Machine-learning estimates, not calculations

estimated HSE06 run on alpha-quartz silicon(IV) oxide, As–B complex (As_Si–B_Si) finished: binding energy of the complex (> 0 is attractive) for neutral defects = 3.99 eV
estimated HSE06 run on elemental silicon, F at an interstitial site complexed with vanadium at an interstitial site finished: binding energy of the complex (> 0 is attractive) for p-type limit, EF = Ev = -0.01 eV
ML-estimated HSE06 run on gallium mononitride, La–Li complex (La_Ga–Li_Ga) finished: binding energy of the complex (> 0 is attractive) for La_Ga× + Li_Ga′ -> (La_Ga-Li_Ga)′ = 0.63 eV
estimated HSE06 run on α-Al2O3 (space group R-3c), N on O's site next to Sn on Al's site finished: binding energy of the complex (> 0 is attractive) for p-type limit, EF = Ev = -1.3 eV
estimated HSE06 run on m-hafnium(IV) oxide, La–vacancy complex (La_Hf–V_Hf) finished: binding energy of the complex (> 0 is attractive) for La_Hf′ + V_Hf• -> (La_Hf-V_Hf)× = 1.34 eV
surrogate HSE06 run on wurtzite AlN (space group P63mc), Sc on Al's site next to Sn on Al's site finished: binding energy of the complex (> 0 is attractive) for Sc_Al× + Sn_Al′ -> (Sc_Al-Sn_Al)′ = 0.31 eV
ML-HSE06 run on gallium monoarsenide, S–Li complex (S_As–Liᵢ) finished: binding energy of the complex (> 0 is attractive) for neutral defects = -0.03 eV
ML-estimated HSE06 run on zinc-blende InP (space group F-43m), Mg on In's site next to interstitial Cl finished: binding energy of the complex (> 0 is attractive) for n-type limit, EF = Ec = 0.03 eV
ML-predicted HSE06 run on 3C-SiC (space group F-43m), Be on C's site next to N on C's site (remark: shallow levels aren't counted) finished: (-1/0) defect level above the top of the valence band = 1.01 eV
ML-predicted HSE06 run on diamond-cubic Ge (space group Fd-3m), interstitial F next to interstitial Mn finished: binding energy of the complex (> 0 is attractive) for Fᵢ′ + Mnᵢ• -> (Fᵢ-Mnᵢ)× = 0.76 eV
ML-estimated HSE06 run on zinc telluride, P–Sc complex (P_Te–Sc_Zn) finished: binding energy of the complex (> 0 is attractive) for EF = Ev + Eg/2 = 0.62 eV
estimated HSE06 run on hexagonal boron nitride, Zr–F complex (Zr_B–Fᵢ) finished: binding energy of the complex (> 0 is attractive) for Zr_B• + Fᵢ′ -> (Zr_B-Fᵢ)× = 2.51 eV
ML-estimated HSE06 run on beta-gallium sesquioxide, Ca–Mg complex (Ca_Ga–Mg_Ga) (remark: shallow levels aren't counted) finished: (-2/-1) defect level below the bottom of the conduction band = 2.71 eV
ML-HSE06 run on monoclinic ordered Hf₀.₅Zr₀.₅O₂ (space group Pc), F–Hf complex (F_O–Hfᵢ), an ordered alloy (remark: shallow levels aren't counted) finished: (-3/-1) defect level above the top of the valence band = 5.22 eV
surrogate HSE06 run on magnesium monoxide, Mn–Re complex (Mn_Mg–Re_Mg) finished: binding energy of the complex (> 0 is attractive) for Mn_Mg′ + Re_Mg× -> (Mn_Mg-Re_Mg)′ = 0.93 eV
surrogate HSE06 run on hexagonal lanthanum sesquioxide (space group P-3m1), In–Li complex (In_La–Li_La) finished: binding energy of the complex (> 0 is attractive) for In_La× + Li_La• -> (In_La-Li_La)• = 0.46 eV